{"compound": "R-3m B6As(0001) on P63/mmc MgMoN2(10-12)", "method": "ML-r2SCAN+rVV10 with HSE06 band edges", "barrier height for holes going from B6As to MgMoN2 [eV]": -1.75}
{"compound": "Mg3Li6Ba2H16", "space_group": "Cmc21", "system": "T/K = 300", "method": "ML-r2SCAN", "k_L (no isotope scattering) [W m-1 K-1]": 2.74}
{"compound": "amorphous Si47K41B12 oxide", "method": "ML-r2SCAN+rVV10", "remark": "a learned potential made the glass", "formation energy relative to the pure elements [eV atom⁻¹]": -2.71}
{"compound": "Mg3Ag2Cl8", "space_group": "P21", "method": "ML-HSE06", "estimated electronic band gap [eV]": 4.67}